Compound; Functional; Unrelaxed separation energy per unit area [J m-2]
bismuth(0001)–single-layer bismuth telluride interface; ML-r2SCAN+rVV10; 0.34
monolayer arsenene on AuIn2(111); ML-r2SCAN+rVV10; 0.49
monolayer PtTe2 on TaC(100); ML-r2SCAN+rVV10; 0.96
silver(100)–single-layer tungsten diselenide interface; ML-r2SCAN+rVV10; 0.68
cobalt(10-10)–single-layer lead iodide interface; ML-r2SCAN+rVV10; 0.58
monolayer WSe2 on In(001); ML-r2SCAN+rVV10; 0.37
Ta2Se–single-layer bismuth selenide interface; ML-r2SCAN+rVV10; 0.33
copper(111)–single-layer tin selenide interface; ML-r2SCAN+rVV10; 1.11
monolayer MoSSe (S side down) on In(001); ML-r2SCAN+rVV10; 0.45
lead(111)–single-layer antimonene interface; ML-r2SCAN+rVV10; 0.42
rhenium(0001)–single-layer gallium telluride interface; ML-r2SCAN+rVV10; 1.16
zirconium silicon selenide–single-layer tin diselenide interface; ML-r2SCAN+rVV10; 0.25
monolayer PtSe2 on RuAl(110); ML-r2SCAN+rVV10; 1.81
dicalcium nitride–single-layer palladium diselenide interface; ML-r2SCAN+rVV10; 2.68
monolayer MoSi2N4 on RhTe2; ML-r2SCAN+rVV10; 0.29
silver(110)–single-layer h-BN interface; ML-r2SCAN+rVV10; 0.39
aluminum(111)–single-layer zirconium trisulfide interface; ML-r2SCAN+rVV10; 0.42
copper(100)–single-layer germanium selenide interface; ML-r2SCAN+rVV10; 1.34
tantalum nitride (100)–single-layer zirconium diselenide interface; ML-r2SCAN+rVV10; 1.69
monolayer HfSe2 on Td-WTe2; ML-r2SCAN+rVV10; 0.25
monolayer BiOCl on TiSe2; ML-r2SCAN+rVV10; 0.22
palladium(110)–single-layer bismuth telluride interface; ML-r2SCAN+rVV10; 2.61
monolayer SnS on NbSe2; ML-r2SCAN+rVV10; 0.40
ruthenium(11-20)–single-layer gallium telluride interface; ML-r2SCAN+rVV10; 2.28